Estimates, from a fitted model

For each compound: ML-estimated heat conductivity [W/(cm K)]; ML-estimated bulk modulus B [GPa]; ML-estimated melting point T_m [K]; ML-estimated volume per atom V₀ [Å³]; ML-estimated coefficient of linear thermal expansion [ppm/°C]
LiY0.76Lu0.24F4: 0.0441 83 1100 11.85 12.9
orthorhombic FeSbO3 (Pna21, No. 33): 0.0453 109 1400 12.30 8.4
LaRuSe2O: 0.0155 90 1500 19.27 12.8
Mg0.99Be0.01Te: 0.062 40.1 1500 32.6 4.7
Na0.7Ag0.3Cl: 0.0116 29.1 780 22.3 35.2
LaErSeS2: 0.0154 67 1800 25.4 10.5
K4SrGe2.4Hf0.6O9: 0.0134 56 1500 16.85 14.9
SnZnS2: 0.0174 40.4 1000 22.3 13.4